ML estimates (not first-principles results).

Calculations on KInSe₂ in Pbca with ML-DFT-r2SCAN yield a hole effective mass of 1.66 m0.
Calculations on Rb₅Tl₂Sn₂AsSe₁₃O₆ in P23 with ML-DFT-r2SCAN yield a hole effective mass of 9.8 m0.
Calculations on C17H13NO4 in Cmm2 with an ML model of a calculation of effective masses (r2SCAN on HSE06's structure, without spin-orbit coupling) yield an average effective mass of holes of 8.9 m0.
Calculations on SmMoO₄Br in C2/m with ML-r2SCAN+rVV10 yield a hole effective mass of 1.17 m0.
With ML-r2SCAN+rVV10, we obtain for HoH₂I in R3̄m a hole effective mass of 0.293 m0.
With ML-DFT-r2SCAN, we obtain for CdGa₂GeN₄ in I4̄2m a hole effective mass of 1.01 m0.
Calculations on Bi₂BeB₂O₇ in P4̄2₁m with ML-r2SCAN+rVV10 yield a hole effective mass of 1.69 m0.
Calculations on P₄H₁₀Cl₄TaS₂ in Pc with ML-r2SCAN+rVV10 yield a hole effective mass of 10.9 m0.
With ML-DFT-r2SCAN, we obtain for Li₄ThMo₄O₁₆ in I4₁/a a hole effective mass of 12.7 m0.
With ML-r2SCAN+rVV10, we obtain for Cs₃Rb₃SrI₈ in R3m a hole effective mass of 4.5 m0.
With ML-DFT-r2SCAN, we obtain for Dy₂TeSO in Pnma a hole effective mass of 0.49 m0.
Calculations on CH₈GaN in C2/c with ML-DFT-r2SCAN yield a hole effective mass of 3.6 m0.
Calculations on Ca3MgTe4O16 in P2 with ML-DFT-r2SCAN yield a hole effective mass of 8.3 m0.
Calculations on Ba₃ThI₆Cl₄ in C2/m with ML-r2SCAN+rVV10 yield a hole effective mass of 1.81 m0.
With ML-r2SCAN+rVV10, we obtain for La₂Nb₃SIBr₂O₈ in P1 a hole effective mass of 1.84 m0.
Calculations on C9H6Ti2OTe2 in P-1 with ML-r2SCAN+rVV10 yield a hole effective mass of 3.02 m0.
With ML-HSE06 with spin-orbit coupling where it matters, averaged at 300 K, over all directions, we obtain for In₄PoTeO₈ in Pnma (carriers: holes) an average effective mass of holes with the HSE06 hybrid functional of 3.16 m0.
With ML-r2SCAN+rVV10, we obtain for C₇H₃O₂I₂Cl in P1̄ a hole effective mass of 3.7 m0.
With ML-r2SCAN+rVV10, we obtain for C₂Na₈MgN₈O₆ in C2/c a hole effective mass of 10.3 m0.
With ML-r2SCAN+U, we obtain for Sr₂GaPuO₆ in P2₁/c a hole effective mass of 6.4 m0.
Calculations on SrCaTaGaO₆ in C2/m with ML-DFT-r2SCAN yield a hole effective mass of 2.31 m0.
With ML-r2SCAN+rVV10, we obtain for Rb₄EuI₃Br₃ in P1̄ a hole effective mass of 48 m0.
With ML-r2SCAN+rVV10, we obtain for BaBeSbH in P4/nmm a hole effective mass of 0.40 m0.
With ML-DFT-r2SCAN, we obtain for Gd₃Y₅O₁₂ in R3̄ a hole effective mass of 6.6 m0.